Surrogate-model predictions

monoclinic ZrO2 [P21/c], F on O's site next to Li on Zr's site | surrogate HSE06 | association energy (positive means attraction) for F$_{\mathrm{O}}^{•}$ + Li$_{\mathrm{Zr}}^{•}$ ⇌ (F$_{\mathrm{O}}$-Li$_{\mathrm{Zr}}$)$^{••}$: 0.28 eV
HfO2 [Pca21], Br on O's site next to C on Hf's site | estimated HSE06 | association energy (positive means attraction) for Br$_{\mathrm{O}}^{×}$ + C$_{\mathrm{Hf}}$′′′′ ⇌ (Br$_{\mathrm{O}}$-C$_{\mathrm{Hf}}$)′′′′: 2.94 eV
sapphire (Al$_{2}$O$_{3}$), Ca$_{\mathrm{Al}}$–Zn$_{\mathrm{Al}}$ | surrogate HSE06 | association energy (positive means attraction) for Ca$_{\mathrm{Al}}^{•}$ + Zn$_{\mathrm{Al}}^{•}$ ⇌ (Ca$_{\mathrm{Al}}$-Zn$_{\mathrm{Al}}$)$^{••}$: 0.32 eV
4H-SiC, V$_{\mathrm{Si}}$–Na$_{\mathrm{i}}$ | ML-HSE06 | association energy (positive means attraction) for V$_{\mathrm{Si}}$′ + Na$_{\mathrm{i}}^{•}$ ⇌ (V$_{\mathrm{Si}}$-Na$_{\mathrm{i}}$)$^{×}$: 1.84 eV
beta-Ga$_{2}$O$_{3}$, Sc$_{\mathrm{Ga}}$–Mn$_{\mathrm{i}}$ | ML-estimated HSE06 | association energy (positive means attraction) for Sc$_{\mathrm{Ga}}^{×}$ + Mn$_{\mathrm{i}}^{•}$ ⇌ (Sc$_{\mathrm{Ga}}$-Mn$_{\mathrm{i}}$)$^{•}$: 0.1 eV